Estimates, from a fitted model

# ML-estimated band gap [electron-volts]; ML-estimated enthalpy of formation [eV/atom]; ML-estimated bulk modulus [GPa]
Yb0.01Ti0.99O2 (I41/amd): 3.2 -3.3 185
NaCdP: 1.1 -0.45 46.3
Ba3NiSe7: 0.9 -1.3 37.0
Cs0.93K0.07Na4GeAs3: 1.2 -0.53 23.6
Tl2Ag2SnS4: 1.9 -0.35 26.5
GeH2NiO4: 4.1 -1.5 88
ZnO0.5S0.5: 3.0 -1.4 102
Rb2BaGe2S6: 3.2 -1.2 20.5
BaBr5O16Ta: 4.4 -0.66 25.1
NaSeF5 (Pnma): 6.1 -2.1 17.2
Tb4S3N2: 2.1 -2.2 78
Co0.06Ni2.94TeO6: 2.6 -1.3 176
Zn0.66Mn0.34O: 3.0 -1.9 141
Ba3As2(SeO4)4: 4.6 -1.8 44.8
ZnS0.94Se0.06O4 (Pnma): 6.3 -1.7 71
Li3MgMnN3: 1.3 -0.72 84
CsZn2BBr2O3 (R32): 5.9 -2.0 25.9
SrMnIO6: 2.2 -1.7 88
Cs6Co3Sb8Mo3O27: 2.2 -1.8 34.3
C6H5N0.5P0.5: 2.1 0.08 9.0
Ba2FeBiF10: 3.4 -3.2 52
BaScTbSe4: 1.8 -2.2 55
Al0.9Cu0.18Se2.82: 1.4 -0.67 24.2
Ba0.3Sr1.7ZnWO6: 3.6 -2.7 138